To the reader: each result here is what a machine-learned model estimates the named functional would give, not a calculation or measurement. Some random noise has been added.

Based on ML-predicted HSE06, the binding energy (positive if they attract) (between neutral defects) for interstitial Zn complexed with interstitial vanadium in alpha-quartz silica (P3_221) is estimated at about 1.2 eV.
According to ML-predicted HSE06, the pair binding energy (neutral pair from neutral constituents, positive means attraction) for a phosphorus substitutional on arsenic paired with a strontium substitutional on gallium (PAs–SrGa) in CuAu-I ordered In<sub>0.5</sub>Ga<sub>0.5</sub>As (P-4m2, no. 115, an ordered alloy) equals 0.7 eV.
We report the ML-predicted HSE06 binding energy (energy cost of separating the pair) for neutral pair from neutral constituents for a Co–Ti defect pair (Co_i–Ti_i) in 2H-tungsten disulfide (P63/mmc) as about 1.0 eV.
The short answer is that the ML-predicted HSE06 Eb (positive means attraction) for neutral pair from neutral constituents for Fe substituting for Ce complexed with Na substituting for Ce in ceria (CeO2) (Fm-3m, #225) is 1.1 eV.
The ML-predicted HSE06 value of the binding energy (positive if they attract) (between neutral defects) for a Be-on-W substitution complexed with a Pt-on-W substitution in 2H-WSe2 is about 1.4 eV.
The ML-predicted HSE06 functional places the neutral binding energy (referenced to the two isolated neutral defects, positive if pairing is favoured) for the C_Mo substitutional defect immediately neighbouring the Au adatom in 1L MoTe2 at about 2.3 eV.
For the v_Si-Ptᵢ associate in Si₂N₂O (#36), ML-predicted HSE06 gives the binding energy (neutral defects, positive means attraction) as 8.8 eV.
The table lists the ML-predicted HSE06 pair binding energy (neutral defects, energy released on pairing) for a defect pair of a carbon-on-nitrogen substitution and molybdenum at an interstitial site in GaN as 4.0 eV.
Evaluating the pair binding energy (neutral pair from neutral constituents, positive means attraction) for the complex formed by N-site Pt and a Ni interstitial defect in Si2N2O (Cmc21, no. 36) with ML-predicted HSE06 gives 3.8 eV.
Note on a defect pair of F replacing Sb and Co in an interstitial position in zinc-blende gallium antimonide (F-43m): binding energy (positive if they attract) (between neutral defects) with ML-predicted HSE06 is 2.21 eV.
Result for a vacancy of Te next to interstitial S in ZnTe (F-43m), ML-predicted HSE06 level, complex binding energy (neutral pair from neutral constituents, positive = bound): 5.1 eV.
[ML-predicted HSE06] The binding energy (neutral defects, > 0 is attractive) for a defect pair of H in an interstitial position and a Zr-on-Zn substitution in zinc-blende ZnSe (F-43m, #216) is 2.31 eV.
ML-predicted HSE06 puts the association energy for neutral defects (positive means attraction) for interstitial Al next to interstitial Au in 2H-WSe2 (P63/mmc) at 0.9 eV.
ML-predicted HSE06 puts the complex binding energy (neutral defects, energy cost of separating the pair) for the sulfur-bismuth pair (S_{C}–Bi_{Si}) in 3C-SiC at 0.3 eV.
For the binding energy (neutral defects, positive = bound) of the (Co(Ge)–Liᵢ) defect complex in α-quartz germanium dioxide (P3₁21), ML-predicted HSE06 yields 4.7 eV.
ML-predicted HSE06 puts the E_bind (neutral defects, positive = bound) for tantalum substituting for indium adjacent to a nitrogen interstitial in InP (indium monophosphide) at 2.8 eV.
We consider the P-Ru pair (P_C–Ruᵢ) in 4H-CSi, for which the ML-predicted HSE06 binding energy (positive means attraction) for neutral defects is 1.1 eV.
